Approximate values from a learned model:

63.8SnO2·28.1ZnO·8.1In2O3 glass was studied in ML-r2SCAN+rVV10 (remark: a learned potential made the glass), where its mean bond length equals 2.068 Å.
Al77C4N14H5 glass (2.348 g/cc) was studied in ML-r2SCAN+rVV10 (remark: a learned potential made the glass), where its mean bond length equals 2.215 Å.